Crystal  Symmetry  Case  Theory  Remark  (0/-1) charge transition level below the CBM [eV]
monoclinic CaMgBe4P4  No. 10  O_P defect  ML-HSE  further charges may be stable  0.01
monoclinic CuCrP2Se6  No. 14  V_Se defect  ML-r2SCAN with HSE06 band edges  further charges may be stable  0.42
Mg2BiVO6  Cmc21  Bi on Mg's site  ML-r2SCAN with HSE06 band edges  further charges may be stable  0.34
monoclinic Cu2CdSiSeS3  No. 8  N_S defect  ML-DD-RSH-CAM  further charges may be stable  1.75
Mg2Zn3SeTe4  I-4m2  Ag on Zn's site  ML-r2SCAN with HSE06 band edges  further charges may be stable  2.14
tetragonal PtS  No. 84  V_Pt defect  ML-r2SCAN with HSE06 band edges  further charges may be stable  1.04
tetragonal MgSiAs2  No. 122  O_As defect  ML-r2SCAN with HSE06 band edges  further charges may be stable  0.75
Al2GeSe  I-42d  Sb on Ge's site  ML-HSE  further charges may be stable  0.11
tetragonal AgZn2AlO4  No. 121  Zn_Al defect  ML-HSE  further charges may be stable  1.19
anti-K2NiF4-type Ca4Bi2O  -  Li_Ca defect  ML-DD-RSH-CAM  further charges may be stable  1.48
orthorhombic Ru2Ge3  No. 60  Al_Ge defect  ML-r2SCAN with HSE06 band edges  further charges may be stable  0.85
orthorhombic CN  No. 36  S_N defect  ML-HSE  further charges may be stable  1.17
orthorhombic CaSb3F15  No. 19  V_F defect  ML-r2SCAN with HSE06 band edges  further charges may be stable  2.01
rhombohedral MoTe2  No. 160  C_Te defect  ML-r2SCAN+rVV10 with HSE06 band edges  further charges may be stable  0.64
tetragonal CuGa2AsSe2  No. 119  Mg_Ga defect  ML-r2SCAN with HSE06 band edges  further charges may be stable  0.82
monoclinic InAl2P3  No. 9  Mg_Al defect  ML-HSE  further charges may be stable  2.28